- Tl(0001)/Sn-terminated CaSnO3(010) (orthorhombic perovskite structure): ML-r2SCAN+rVV10 (remark: this method failed a lab check) work of separation 0.93 J/m²
- AgNbO3/BiScO3 on Ba0.5Pb0.5TiO3(001): an ML model of a dielectric-dependent hybrid+SOC (remark: this method failed a lab check) electron barrier from the first layer into the second 1.36 eV
- P-1 Mg2V2O7(001) on Pnma CaH2(001): ML-r2SCAN+rVV10 with HSE06 band edges valence offset (film less substrate) -2.37 eV
- Cd3ZnS4 [P-43m], point defect Li_Cd: ML-r2SCAN+rVV10 with HSE06 band edges (remark: further charges may be stable) transition level above valence band (0/-1) 0.28 eV
- Ca2SnSiO4IBr [Cc]: ML-r2SCAN+rVV10 shear modulus 20.3 GPa
- Fe21Cu7IrRh3 [Pmmm]: ML-GGA-PBEsol phonon-limited resistivity at 300 K 13.7 μΩ cm
- YTiPO6 [P-31c]: ML-r2SCAN+U and HSE06 static dielectric constant 19.8
- β-Al0.25In0.25Ga1.5O3/β-Al1.5In0.5O3 on β-Al0.75In0.5Ga0.75O3(−201): an ML model of a dielectric-dependent hybrid+SOC (remark: this method failed a lab check) hole barrier from the first layer into the second 0.25 eV